Machine-learning estimates, not calculations

Bi_i diffusion in 4H-silicon carbide (P63mc) (1+ charge state) was studied in estimated HSE06, where its migration barrier equals 2.47 eV. Within estimated r²SCAN, Re migration by the interstitial mechanism in BeO (P63mc) (wurtzite, charge +3) is found to have a migration barrier of 2.47 eV. Sr_i diffusion in tetragonal zirconia (P42/nmc) (2+ charge state) was studied in ML-r²SCAN, where its migration barrier equals 1.99 eV. Within ML-HSE06, P_i diffusion in monoclinic hafnium oxide (P21/c) (3+ charge state) is found to have a migration barrier of 2.58 eV. V_O-mediated Se_O diffusion in hexagonal lanthanum oxide (P-3m1) (neutral charge state) was studied in surrogate r²SCAN, where its migration barrier equals 2.73 eV. Within surrogate r²SCAN, Pt migration by the interstitial mechanism in WSe2 (P63/mmc) (bulk 2H, charge 0) is found to have a migration barrier of 1.31 eV. Nb migration by the vacancy mechanism in Al2O3 (R-3c) (corundum, on Al's site, paired with a vacancy of Al, charge -1) was studied in surrogate r²SCAN, where its migration barrier equals 2.72 eV. Within ML-predicted r²SCAN, I_i diffusion in zinc-blende gallium phosphide (F-43m) (1- charge state) is found to have a migration barrier of 1 eV. V_Ga-mediated Ta_Ga diffusion in zinc-blende gallium antimonide (F-43m) (neutral charge state) was studied in surrogate r²SCAN, where its migration barrier equals 1.8 eV. Within ML-estimated r²SCAN, Cl migration by the interstitial mechanism in MgO (Fm-3m) (rock-salt, charge +1) is found to have a migration barrier of 1.38 eV. B_i diffusion in α-quartz germanium dioxide (P3121) (3+ charge state) was studied in ML-r²SCAN, where its migration barrier equals 0.88 eV. Within ML-r²SCAN, F migration by the vacancy mechanism in TaC (Fm-3m) (rock-salt, on Ta's site, paired with a vacancy of Ta) is found to have a migration barrier of 4.95 eV. Within ML-r²SCAN, Pt_i diffusion in zircon-type ZrSiO4 (I41/amd) (neutral charge state) is found to have a migration barrier of 0.58 eV. Within ML-r²SCAN, Cr_i diffusion in diamond-cubic carbon (Fd-3m) (1+ charge state) is found to have a migration barrier of 2.01 eV. S migration by the interstitial mechanism in ZnTe (F-43m) (zinc-blende, charge -2) was studied in ML-r²SCAN, where its migration barrier equals 1.1 eV. Within surrogate r²SCAN, Sb_i diffusion in α-quartz silica (P3221) (1+ charge state) is found to have a migration barrier of 0.63 eV. W migration by the vacancy mechanism in GaN (P63mc) (wurtzite, on Ga's site, paired with a vacancy of Ga, charge 0) was studied in ML-estimated HSE06, where its migration barrier equals 2.83 eV. Ta_i diffusion in anatase titanium dioxide (I41/amd) (5+ charge state) was studied in ML-predicted r²SCAN, where its migration barrier equals 2.29 eV. V_N-mediated Ga_N diffusion in β-silicon nitride (P63/m) (1+ charge state) was studied in ML-estimated HSE06, where its migration barrier equals 4.43 eV. Within ML-HSE06, V_Ga-mediated Ba_Ga diffusion in zinc-blende gallium arsenide (F-43m) (4- charge state) is found to have a migration barrier of 2.48 eV. Within ML-estimated HSE06, V_Ge-mediated C_Ge diffusion in diamond-cubic germanium (Fd-3m) (1+ charge state) is found to have a migration barrier of 2.13 eV. Within ML-predicted r²SCAN, Zr_i diffusion in zinc-blende aluminum arsenide (F-43m) (2+ charge state) is found to have a migration barrier of 1.73 eV. Within ML-predicted r²SCAN, Au_i diffusion in diamond-cubic silicon (Fd-3m) (1- charge state) is found to have a migration barrier of 0.62 eV. Be_i diffusion in zinc-blende boron arsenide (F-43m) (neutral charge state) was studied in ML-predicted r²SCAN, where its migration barrier equals 1.02 eV. S migration by the interstitial mechanism in HfSiO4 (I41/amd) (zircon-type, charge 0) was studied in ML-r²SCAN, where its migration barrier equals 0.42 eV. N_i diffusion in rhombohedral lanthanum aluminate (R-3c) (1+ charge state) was studied in surrogate HSE06, where its migration barrier equals 2.22 eV. Within ML-estimated r²SCAN, Pd_i diffusion in ordered zinc-blende SiGe (F-43m) (2+ charge state) is found to have a migration barrier of 0.6 eV. V_Pt-mediated Be_Pt diffusion in fcc platinum (Fm-3m) was studied in surrogate r²SCAN, where its migration barrier equals 0.77 eV. Within ML-r²SCAN, He_i diffusion in fcc rhodium (Fm-3m) is found to have a migration barrier of 0.32 eV. Within ML-estimated r²SCAN, V_Se-mediated Ga_Se diffusion in zinc-blende ZnSe (F-43m) (1+ charge state) is found to have a migration barrier of 1.85 eV. Within ML-predicted r²SCAN, Ta_i diffusion in orthorhombic disilicon dinitride oxide (Cmc21) (1+ charge state) is found to have a migration barrier of 0.9 eV. Nb_i diffusion in bulk 2H-molybdenum disulfide (P63/mmc) (2+ charge state) was studied in surrogate r²SCAN, where its migration barrier equals 1.5 eV.